Q: What does ML-r2SCAN+rVV10 give for LiTlP2O7(1 0 -1) (P21)?
A: The ionization potential (IP) is 7.61 eV.

Q: What does ML-r2SCAN+rVV10 give for BaH13C20N5(1 0 1) (Pm)?
A: The ionization potential (IP) is 5.19 eV.

Q: What does ML-r²SCAN give for KNaAl2Te2S2(0 0 1) (P-1)?
A: The ionization potential (IP) is 5.16 eV.

Task: estimate the ML-r²SCAN result for HNiSbO4(1 1 0) (P4322).
Answer: ionization potential (IP) 5.99 eV

Task: estimate the ML-r²SCAN result for Cr2Se2IBr(1 0 -1) (Cm).
Answer: ionization potential (IP) 5.80 eV

Task: estimate the ML-r2SCAN+rVV10 result for the (1 1 -1) face of magnesium tin selenide (Mg25SnSe27) (Cm).
Answer: ionization potential (IP) 5.75 eV

Q: What does ML-r2SCAN+rVV10 give for the (30-31) face of silver gold chromium selenide (AgAuCr2Se4) (P-6m2)?
A: The ionization potential (IP) is 5.47 eV.

Task: estimate the ML-r²SCAN result for the (110) surface of NaTlSnSb (P212121).
Answer: ionization potential (IP) 3.91 eV

Q: What does ML-r2SCAN+U+rVV10 give for SbCoO4(0 1 0) (P2/c)?
A: The ionization potential (IP) is 7.51 eV.

Q: What does ML-r2SCAN+rVV10 give for KSrPSe4(0 1 0) (P21/m)?
A: The ionization potential (IP) is 5.38 eV.

Q: What does ML-r²SCAN give for CsBaCa2SiAs(1 0 1) (P4/nmm)?
A: The ionization potential (IP) is 2.03 eV.

Q: What does ML-r²SCAN give for the (107) surface of K6Ga6Pt3Se6S8 (I4/mmm)?
A: The ionization potential (IP) is 4.34 eV.